1. Mg in the Ag matrix (T = 800 K): ML-r2SCAN meta-GGA ΔG_seg at grain boundaries -0.1 eV
2. Be(N3)2 (beryllium diazide) (C2), (20-1) slab, from the bulk band edges: ML-HSE06 hybrid DFT ionization energy 7.6 eV
3. NaCuSi6As6 (P2/m): ML-r2SCAN meta-GGA conduction-band effective mass 0.4 mₑ
4. SrPdIn4 (Cmcm): ML-r2SCAN+rVV10 predicted E_g 0.0 eV
5. InNi2Rh3 (P6/mmm): ML-r2SCAN meta-GGA ħω_p (r²SCAN) 4.8 eV
6. Sr2BiF2 (I4/mmm): ML-r2SCAN meta-GGA bulk modulus B_0 46 GPa
7. amorphous Al0.09Ge0.17Te0.13Se0.61: ML-r2SCAN meta-GGA (remark: a learned potential made the glass) DC dielectric constant 10
8. NiAl(110)–Pd2Si(11−21) interface: ML-r2SCAN+rVV10 (remark: this method failed a lab check) work of separation (WoS) 3.0 J m-2
9. Au (gold), dilute-limit Zn incorporation: ML-r2SCAN meta-GGA enthalpy of dissolution of the solute from its elemental form -0.5 eV
10. (001)-oriented TiCu2H3 surface (P4/nmm): ML-r2SCAN meta-GGA E_vac − E_F 4.4 eV
11. ordered Rb0.5K1.5ZnPb (Pm): ML-r2SCAN meta-GGA hole mass 1.1 mₑ
12. (011)-oriented Eu(HF2)2 surface (Fddd): ML-r2SCAN meta-GGA surface energy γ 0.3 J m-2
13. LaNi4In (Cmmm): ML-r2SCAN meta-GGA G-modulus 53 GPa
14. CuGeSNi (R3m): ML-r2SCAN+rVV10 bulk modulus B_0 103 GPa
15. Sr2CaWO6 (P21/c), neutral O vacancy, O-rich: ML-r2SCAN meta-GGA E_form 6.3 eV
16. film of Ca2N on ZnS(110): ML-r2SCAN with HSE06 band edges (remark: this method failed a lab check) φ_Bn 0.9 eV
17. amorphous As0.34P0.34Te0.32: ML-r2SCAN with HSE06's shift (remark: a learned potential made the glass; this method failed a lab check) predicted Tauc gap 0.6 eV
18. Rb2Ca2US6 (C2/m): ML-r2SCAN+rVV10 hole mass 2.5 mₑ
19. C12H10CrO6 (P2_1): ML-GW (G0W0 from r2SCAN) predicted E_g 4.9 eV
20. Pd (Fm-3m), dilute Ge solute: ML-r2SCAN meta-GGA enthalpy of dissolution of the solute from its elemental form -1.4 eV
21. (001)-oriented InHf9N12 surface (P2/m): ML-r2SCAN meta-GGA E_vac − E_F 4.1 eV
22. (001)-oriented Sc2PdSi3 surface (P2_1/m): ML-RPBE ΔE_H (RPBE) -0.2 eV
23. Pt(110) [Fm-3m] on TiO2(100) [P4_2/mnm]: ML-r2SCAN+rVV10 with HSE06 band edges (remark: this method failed a lab check) φ_Bn 0.7 eV
24. LiMnPo2 (I4_1/amd): ML-r2SCAN meta-GGA enthalpy of formation -0.5 eV per atom
25. Sr4Zn4S11 (Pm): ML-HSE06 hybrid DFT high-frequency dielectric constant ε_∞ 4.9
26. Ra3U2P2O5 (Amm2): ML-r2SCAN meta-GGA conduction-band effective mass 3 mₑ
27. (100)-oriented Pr7BiO8I8 surface (P4mm): ML-r2SCAN meta-GGA surface energy γ 0.5 J m-2
28. Rh3Se8 on SiGe(001): ML-r2SCAN with HSE06 band edges (remark: this method failed a lab check) φ_Bn 0.5 eV
29. HgHf4Sn3Te4 (P-42m): ML-r2SCAN meta-GGA room-temperature resistivity 31 micro-ohm cm
30. Ca(111) on ZrO2-ended BaZrO3(001) (cubic perovskite structure): ML-r2SCAN+rVV10 (remark: this method failed a lab check) work of separation (WoS) 1.3 J m-2
31. amorphous SiO2/HfO2 gate stack with 75% Sm–25% V oxide dipole layer: ML-r2SCAN meta-GGA (remark: a learned potential made the glass; this method failed a lab check; the HfO2 is largely crystalline) ΔV_T -0.38 V
32. (001)-oriented Ag2HfSiO5 surface (P2_1): ML-r2SCAN meta-GGA surface energy γ 0.7 J m-2